Estimates for ideal, clean interfaces

Calculations on Pnma BaCl2(100) on Pnma PbCl2(100) with estimated r2SCAN+rVV10 yield a work of separation W_sep of 0.5 J m⁻². Calculations on Fm-3m Pt(100) on R-3m NaErS2(0001) with estimated r2SCAN+rVV10 (remark: this method failed a lab check: work of separation) yield a work of separation W_sep of 0.7 J m⁻². Calculations on Cmcm TiSi2(001) on Cmc21 Al4CO4(110) with estimated r2SCAN+rVV10 (remark: this method failed a lab check: work of separation) yield a work of separation W_sep of 0.8 J m⁻². Calculations on Hf₂Ge(112) [I4/mcm]/SrMg₂N₂(0001) [P3̄m1] with estimated r2SCAN+rVV10 (remark: this method failed a lab check: work of separation) yield a work of separation W_sep of 2.1 J m⁻². With estimated r2SCAN+rVV10, we obtain for KN₃(001) [I4/mcm]/ZnGa₂O₄(100) [Fd3̄m] a work of separation W_sep of 1.3 J m⁻². With estimated r2SCAN+rVV10, we obtain for MgB₇(001) [Imma]/PtS(110) [P4₂/mmc] a work of separation W_sep of 2.6 J m⁻². With estimated r2SCAN+rVV10, we obtain for NiAs(101̄0) [P6₃/mmc]/Sc₃InN(110) [Pm3̄m] a work of separation W_sep of 2.7 J m⁻². With estimated r2SCAN+rVV10, we obtain for YbIn(100) [Pm3̄m]/Ge₄As₂Te₇(0001) [R3̄m] (remark: this method failed a lab check: work of separation) a work of separation W_sep of 1.6 J m⁻². Calculations on I4/mcm Ta5Ge3(110) on I-42d AgInTe2(110) with estimated r2SCAN+rVV10 (remark: this method failed a lab check: work of separation) yield a work of separation W_sep of 2.1 J m⁻². With estimated r2SCAN+rVV10, we obtain for Rh(100) [Fm3̄m]/LaPt₂(110) [Fd3̄m] a work of separation W_sep of 4 J m⁻². With estimated r2SCAN+rVV10, we obtain for a film of Cd(0001) on ZrN(110) (rock salt structure) (remark: this method has passed no lab check, and failed one on pairs that react) a work of separation W_sep of 2 J m⁻². Calculations on LaZn(110) [Pm3̄m]/NbIr(100) [P4/mmm] with estimated r2SCAN+rVV10 yield a work of separation W_sep of 3.7 J m⁻². With estimated r2SCAN+rVV10, we obtain for Fm-3m PrH2(111) on C2/m Ta2Te3(20-1) a work of separation W_sep of 1 J m⁻². Calculations on Cu₆Sn₅(110) [C2/c]/Sn(100) [I4₁/amd] with estimated r2SCAN+rVV10 yield a work of separation W_sep of 1.4 J m⁻². Calculations on P63/mmc Hf(0001) on Cmcm Sr2Ta2O7(010) with estimated r2SCAN+rVV10 (remark: this method failed a lab check: work of separation) yield a work of separation W_sep of 1.9 J m⁻². With estimated r2SCAN+rVV10, we obtain for Pna21 ZnSiN2(010) on Cmcm MgTi2O5(110) a work of separation W_sep of 2.1 J m⁻². With estimated r2SCAN+rVV10, we obtain for 6H SiC(0001)B on Fm-3m SnF3(111) a work of separation W_sep of 1.8 J m⁻². With estimated r2SCAN+rVV10, we obtain for Pd₇Se₂(101̄) [P2₁/c]/K₂S(110) [Fm3̄m] (remark: this method failed a lab check: work of separation) a work of separation W_sep of 1.1 J m⁻². With estimated r2SCAN+rVV10, we obtain for Pm-3m NdZn(111) on I4/mmm In(001) a work of separation W_sep of 2 J m⁻². Calculations on ZnSe(100) [F4̄3m]/KF(100) [Fm3̄m] with estimated r2SCAN+rVV10 yield a work of separation W_sep of 0.4 J m⁻². With estimated r2SCAN+rVV10, we obtain for Im-3m Na(111) on Pm-3m YAg(111) a work of separation W_sep of 1.2 J m⁻². With estimated r2SCAN+rVV10, we obtain for Nb₄O₅(201) [P4₂/nmc]/V₃Ge(111) [Pm3̄n] a work of separation W_sep of 3.1 J m⁻². With estimated r2SCAN+rVV10, we obtain for a film of Os(0001) on Al-terminated Ti₂AlN(0001) (211 MAX structure) (remark: this method has passed no lab check, and failed one on pairs that react) a work of separation W_sep of 4.2 J m⁻². With estimated r2SCAN+rVV10, we obtain for MoP(101̄0) [P6̄m2]/CuAl(001) [C2/m] a work of separation W_sep of 2.2 J m⁻².